Surrogate-model predictions

{"compound": "TmIn3(110) (Pm-3m)/Co2Al9(101) (P21/c) interface", "method": "ML-estimated r2SCAN+rVV10", "work of interfacial separation [J/m²]": 2.3}
{"compound": "TmIn3(111) (Pm-3m)/CuInTe2(103) (I-42d) interface", "method": "ML-estimated r2SCAN+rVV10", "remark": "this method failed a lab check: work of separation", "work of interfacial separation [J/m²]": 1.1}
{"compound": "Fm-3m Li2Te(110) on F-43m CdS(110)", "method": "ML-estimated r2SCAN+rVV10", "work of interfacial separation [J/m²]": 0.4}
{"compound": "Au(111)–Al-terminated Ti2AlC(0001) interface", "method": "ML-estimated r2SCAN+rVV10", "remark": "this method has passed no lab check, and failed one on pairs that react", "work of separation (WoS) [J/m²]": 3}
{"compound": "PdCoO2(01-12) (R-3m)/Mg(10-11) (P63/mmc) interface", "method": "ML-estimated r2SCAN+rVV10", "work of interfacial separation [J/m²]": 2.7}
{"compound": "Ni3C(01-12) (R-3c)/Si2N2O(010) (Cmc21) interface", "method": "ML-estimated r2SCAN+rVV10", "remark": "this method failed a lab check: work of separation", "work of interfacial separation [J/m²]": 2.6}
{"compound": "YRh2(110) (Fd-3m)/Sc3InN(110) (Pm-3m) interface", "method": "ML-estimated r2SCAN+rVV10", "work of interfacial separation [J/m²]": 3.2}
{"compound": "Co2FeAl(110) (Fm-3m)/CdO(100) (Fm-3m) interface", "method": "ML-estimated r2SCAN+rVV10", "remark": "this method failed a lab check: work of separation", "work of interfacial separation [J/m²]": 1.7}
{"compound": "NbRu(101) (P4/mmm)/AgCoO2(10-10) (P63/mmc) interface", "method": "ML-estimated r2SCAN+rVV10", "remark": "this method failed a lab check: work of separation", "work of interfacial separation [J/m²]": 3}
{"compound": "Fe2B(101) (I4/mcm)/Au(100) (Fm-3m) interface", "method": "ML-estimated r2SCAN+rVV10", "work of interfacial separation [J/m²]": 2.9}
{"compound": "CaMg2Sb2(10-11) (P-3m1)/CaMg2Bi2(10-11) (P-3m1) interface", "method": "ML-estimated r2SCAN+rVV10", "work of interfacial separation [J/m²]": 1}
{"compound": "NbGe2(10-11) (P6222)/RuAl(111) (Pm-3m) interface", "method": "ML-estimated r2SCAN+rVV10", "work of interfacial separation [J/m²]": 4.7}
{"compound": "Zr(0001) (P63/mmc)/Co2FeSi(100) (Fm-3m) interface", "method": "ML-estimated r2SCAN+rVV10", "work of interfacial separation [J/m²]": 4.4}
{"compound": "Ta2C(10-10) (P-3m1)/ErSb(100) (Fm-3m) interface", "method": "ML-estimated r2SCAN+rVV10", "work of interfacial separation [J/m²]": 2.9}
{"compound": "OsAs2(010) (Pnnm)/BaI2(001) (Pnma) interface", "method": "ML-estimated r2SCAN+rVV10", "work of interfacial separation [J/m²]": 0.5}
{"compound": "MnSb(10-10) (P63/mmc)/NbSi2(10-10) (P6222) interface", "method": "ML-estimated r2SCAN+rVV10", "work of interfacial separation [J/m²]": 2.1}
{"compound": "HgCdTe2(100) (P-4m2) [zincblende (110)]/ZrS3(001) (P21/m) interface", "method": "ML-estimated r2SCAN+rVV10", "work of interfacial separation [J/m²]": 0.2}
{"compound": "BaTiO3(11-20) (R3m)/Ga2Se3(010) (Cc) interface", "method": "ML-estimated r2SCAN+rVV10", "work of interfacial separation [J/m²]": 1.1}
{"compound": "AlF3(01-12) (R-3c)/CuBS2(101) (I-42d) interface", "method": "ML-estimated r2SCAN+rVV10", "work of interfacial separation [J/m²]": 0.5}
{"compound": "CrO2(101) (P42/mnm)/Rh(111) (Fm-3m) interface", "method": "ML-estimated r2SCAN+rVV10", "work of interfacial separation [J/m²]": 2.5}
{"compound": "P6222 NbSi2(0001) on P63/mmc BN(0001)", "method": "ML-estimated r2SCAN+rVV10", "remark": "this method failed a lab check: work of separation", "work of interfacial separation [J/m²]": 0.5}
{"compound": "Dy(10-10) (P63/mmc)/CoGa(111) (Pm-3m) interface", "method": "ML-estimated r2SCAN+rVV10", "work of interfacial separation [J/m²]": 3.8}
{"compound": "Fm-3m LaTe(100) on R-3m NaLuS2(0001)", "method": "ML-estimated r2SCAN+rVV10", "remark": "this method failed a lab check: work of separation", "work of interfacial separation [J/m²]": 0.3}
{"compound": "P4/mmm PdHg(111) on I-42d AgInSe2(110)", "method": "ML-estimated r2SCAN+rVV10", "remark": "this method failed a lab check: work of separation", "work of interfacial separation [J/m²]": 1.1}
{"compound": "R-3 Y6WO12(01-12) on Pna21 ZnSiN2(100)", "method": "ML-estimated r2SCAN+rVV10", "work of interfacial separation [J/m²]": 1.9}
{"compound": "Pm-3n V3Ge(100) on Aea2 Si2CN4(100)", "method": "ML-estimated r2SCAN+rVV10", "remark": "this method failed a lab check: work of separation", "work of interfacial separation [J/m²]": 2.2}
{"compound": "PrH2(111) (Fm-3m)/NiGe(101) (Pnma) interface", "method": "ML-estimated r2SCAN+rVV10", "work of interfacial separation [J/m²]": 2.2}
{"compound": "Ti2AlN(0001) (P63/mmc)/LaAsTe(001) (Pnma) interface", "method": "ML-estimated r2SCAN+rVV10", "remark": "this method failed a lab check: work of separation", "work of interfacial separation [J/m²]": 2.3}
{"compound": "RuAl(110)–Ga-terminated Ti2GaC(0001) interface", "method": "ML-estimated r2SCAN+rVV10", "remark": "this method has passed no lab check, and failed one on pairs that react", "work of separation (WoS) [J/m²]": 3.8}
{"compound": "Imm2 Cu2SnTe3(121) on C2/m TaSb2(10-1)", "method": "ML-estimated r2SCAN+rVV10", "work of interfacial separation [J/m²]": 0.8}
{"compound": "Ti3Al(20-21) (P63/mmc)/Ag(100) (Fm-3m) interface", "method": "ML-estimated r2SCAN+rVV10", "work of interfacial separation [J/m²]": 2.9}
{"compound": "Ru(0001) (P63/mmc)/TmAu(100) (Pm-3m) interface", "method": "ML-estimated r2SCAN+rVV10", "work of interfacial separation [J/m²]": 3.9}